Wherever a method is named below, the value is a machine-learned estimate of what it would give, not a calculation or measurement. Some random noise has been added.

In ML-r2SCAN, the segregation energy (negative when the best interface site is more stable than a site inside the semiconductor) associated with interstitial Au located at the SiGe(001)/YSi (CrB type) boundary (remark: an idealized interface) is about -2.9 eV.
In the ML-r2SCAN description of an interstitial F atom at the Si(001) face beneath a layer of Mo3Ge (remark: an idealized interface), the interface segregation energy (lowest-energy interface site minus semiconductor bulk site) is -1.7 eV.
If ML-r2SCAN is used for the Al_Si substitutional defect at the plane of contact between Sc and SiGe(110) (remark: an idealized interface), the resulting interface segregation energy (referenced to the dopant inside the semiconductor, negative if the best interface site attracts it) is -0.4 eV.
Turning to ScSi on SiGe(001) with an extra Zr atom between lattice sites at the interface (remark: an idealized interface), the ML-r2SCAN energy of segregation (dopant at the optimal interface site minus dopant in the semiconductor) amounts to -2.43 eV.
